Machine-learning estimates, not calculations

Pnma LaScO3(100) on I-42d CuInSe2(110); surrogate r2SCAN+rVV10; ideal work of separation: 1.1 J/m2
body-centered cubic Nb(111)/rhombohedral TlBiS₂(0001) junction; surrogate r2SCAN+rVV10 (remark: this method failed a lab check: work of separation); ideal work of separation: 2.2 J/m2
Fm-3m CaF2(111) on P-3m1 CaMg2As2(10-11); surrogate r2SCAN+rVV10; ideal work of separation: 0.5 J/m2
Cmcm Zr3AlN(021) on I41/a CaWO4(001); surrogate r2SCAN+rVV10 (remark: this method failed a lab check: work of separation); ideal work of separation: 1.7 J/m2
cubic YPd₃(100)/cubic CoCr₂O₄(100) junction; surrogate r2SCAN+rVV10 (remark: this method failed a lab check: work of separation); ideal work of separation: 3 J/m2
cubic SrMg(110)/hexagonal MoS₂(0001) junction; surrogate r2SCAN+rVV10 (remark: this method failed a lab check: work of separation); ideal work of separation: 1 J/m2
monoclinic Cu₆Sn₅(110)/cubic GeTe(100) junction; surrogate r2SCAN+rVV10 (remark: this method failed a lab check: work of separation); ideal work of separation: 1.1 J/m2
P6/mmm FeSn(10-10) on Im-3m W(110); surrogate r2SCAN+rVV10; ideal work of separation: 3.2 J/m2
tetragonal TlInSe₂(100)/hexagonal ZnO(10-10) junction; surrogate r2SCAN+rVV10; ideal work of separation: 0.5 J/m2
TiAl3-type NbGa₃(101)/rhombohedral Al₂O₃(01-12) junction; surrogate r2SCAN+rVV10 (remark: this method failed a lab check: work of separation); ideal work of separation: 1 J/m2
orthorhombic LaFeO₃(110)/rhombohedral La₄Ti₃O₁₂(0001) junction; surrogate r2SCAN+rVV10; ideal work of separation: 1.5 J/m2
cubic Mo₃Ge(111)/NiAs-type RhTe(10-11) junction; surrogate r2SCAN+rVV10; ideal work of separation: 3.6 J/m2
Im-3m Ta(110) on R-3m LiCoO2(10-14); surrogate r2SCAN+rVV10 (remark: this method failed a lab check: work of separation); ideal work of separation: 4.1 J/m2
P42/mmc PtS(101) on P21 HfZrO4(001) [ferroelectric hafnia (100)]; surrogate r2SCAN+rVV10; ideal work of separation: 1.1 J/m2
Co(0001) on an antifluorite-structured Li₂O(110) substrate; surrogate r2SCAN+rVV10 (remark: this method failed a lab check: a work of adhesion's change between two substrates); ideal work of separation: 1.3 J/m2
tetragonal MnAl(201)/monoclinic La₂SiO₅(100) junction; surrogate r2SCAN+rVV10 (remark: this method failed a lab check: work of separation); ideal work of separation: 1.3 J/m2
face-centered cubic Al(110)/hexagonal Zn(0001) junction; surrogate r2SCAN+rVV10; ideal work of separation: 1.4 J/m2
Co(0001) on a rutile-structured OsO₂(110) substrate; surrogate r2SCAN+rVV10 (remark: this method has passed no lab check, and failed one on pairs that react); ideal work of separation: 2.6 J/m2
cubic ScPd₃(111)/hexagonal NbB₂(0001) junction; surrogate r2SCAN+rVV10; ideal work of separation: 4.4 J/m2
Ga(010) on a berlinite-structured GaPO₄(01−12) substrate; surrogate r2SCAN+rVV10 (remark: this method failed a lab check: a work of adhesion's change between two substrates); ideal work of separation: 1.1 J/m2
β-DyH₂(111)/tetragonal Pt₂Si(100) junction; surrogate r2SCAN+rVV10; ideal work of separation: 2.7 J/m2
body-centered cubic Ta(100)/fcc Cu(100) junction; surrogate r2SCAN+rVV10; ideal work of separation: 3.7 J/m2
P63/mmc Hf2S(10-12) on P4/mmm TaRu(101); surrogate r2SCAN+rVV10; ideal work of separation: 3.7 J/m2
tetragonal NbP(101)/cubic GaN(100) junction; surrogate r2SCAN+rVV10 (remark: this method failed a lab check: work of separation); ideal work of separation: 3.6 J/m2
hexagonal Re(10-11)/orthorhombic Ca₂SiO₄(100) junction; surrogate r2SCAN+rVV10 (remark: this method failed a lab check: work of separation); ideal work of separation: 1.2 J/m2
P-3m1 ZrTe2(0001) on I4/mmm Sr4As2O(001); surrogate r2SCAN+rVV10 (remark: this method failed a lab check: work of separation); ideal work of separation: 0.6 J/m2
hexagonal NbSe₂(0001)/tetragonal Hf₃Si₂(110) junction; surrogate r2SCAN+rVV10; ideal work of separation: 2.7 J/m2
rock-salt NbN(100)/cubic TiPtSn(100) junction; surrogate r2SCAN+rVV10 (remark: this method failed a lab check: work of separation); ideal work of separation: 1.8 J/m2
tetragonal CuAl₂(101)/orthorhombic CrB(010) junction; surrogate r2SCAN+rVV10; ideal work of separation: 4.2 J/m2
monoclinic TaSb₂(001)/hexagonal AlN(11-20) junction; surrogate r2SCAN+rVV10 (remark: this method failed a lab check: work of separation); ideal work of separation: 1.9 J/m2
L12-ordered CuAu₃(100)/cubic PbF₂(110) junction; surrogate r2SCAN+rVV10 (remark: this method failed a lab check: work of separation); ideal work of separation: 0.6 J/m2
bcc Cs(110)/orthorhombic MoGe₂(001) junction; surrogate r2SCAN+rVV10; ideal work of separation: 1.3 J/m2